Estimates, from a fitted model

# ML-estimated band gap [eV]; ML-estimated fusion temperature [K]; ML-estimated thermal conductivity [W/(m K)]; ML-estimated highest phonon frequency [cm-1]
Li₂CsSb: 1.40, 1017, 1.79, 354
Zn0.01In0.98P0.99S0.02: 1.39, 1276, 24.5, 331
N₀.₉O₀.₁: 4.35, 195, 2.04, 2572
MnCN₂: 3.50, 1354, 8.7, 1998
AlK₃S₃: 3.85, 1123, 1.17, 453
Lu₀.₁Ga₁.₉O₃: 5.05, 1913, 6.8, 776
ZnPd0.02Fe1.98O4: 1.85, 1683, 7.4, 652
Ba2La2.25Bi0.75Si3O12F: 4.39, 1836, 1.37, 973